Estimated by a model fitted to DFT

I4/mmm TaNi2(001) on I4/mmm Pa(101) | surrogate r2SCAN+rVV10 | W_sep: 4.75 J/m^2